Formula  Functional  Valence offset (film less substrate) [eV]
tetragonal GeO₂ (110)/orthorhombic Ca₂Si (011) heterostructure  ML-r2SCAN+rVV10 with HSE06 band edges  -3.59
cubic LiBr (110)/tetragonal BaAl₂Te₄ (100) heterostructure  ML-r2SCAN+rVV10 with HSE06 band edges  -1.69
monoclinic HfSe₃ (001)/cubic Ge (110) heterostructure  ML-r2SCAN+rVV10 with HSE06 band edges  -0.56
rhombohedral SrCN₂ (11-20)/cubic LiZnN (110) heterostructure  ML-r2SCAN+rVV10 with HSE06 band edges  -1.63
orthorhombic Ag₂BaSnSe₄ (001)/cubic AlP (110) heterostructure, coincidence cell 2  ML-r2SCAN+rVV10 with HSE06 band edges  1.30
orthorhombic BaSiN₂ (010)/cubic TaRuSb (110) heterostructure  ML-r2SCAN+rVV10 with HSE06 band edges  -0.42
cubic CaTe (100)/orthorhombic Au₂O₃ (110) heterostructure, coincidence cell 2  ML-r2SCAN+rVV10 with HSE06 band edges  0.95
tetragonal AuBr (001)/cubic CaF₂ (110) heterostructure  ML-r2SCAN+rVV10 with HSE06 band edges  3.21
rhombohedral NaHF₂ (11-20)/TiO₂ (101) (P4₂/mnm) heterostructure  ML-r2SCAN+rVV10 with HSE06 band edges  -3.57
P63mc ZnO(11-20) on Pa-3 SrN2O6(110)  ML-r2SCAN+rVV10 with HSE06 band edges  2.21
R-3m Ba2NF(10-14) on Pnma BaSi2O5(100)  ML-r2SCAN+rVV10 with HSE06 band edges  4.18
cubic Na₂S (111)/hexagonal Na₃P (0001) heterostructure, coincidence cell 2  ML-r2SCAN+rVV10 with HSE06 band edges  -1.76
cubic SrF₂ (110)/cubic Rb₂TeCl₆ (100) heterostructure, coincidence cell 2  ML-r2SCAN+rVV10 with HSE06 band edges  -3.15
rhombohedral Al₂O₃ (01-12)/FeBAs₂ (100) (P-4m2) [zincblende (110)] heterostructure  ML-r2SCAN+rVV10 with HSE06 band edges  -3.91
cubic SrF₂ (110)/tetragonal Ba₂ZrO₄ (001) heterostructure  ML-r2SCAN+rVV10 with HSE06 band edges  -3.75
tetragonal Rb₂CaH₄ (001)/rhombohedral Al₂O₃ (01-12) heterostructure  ML-r2SCAN+rVV10 with HSE06 band edges  0.62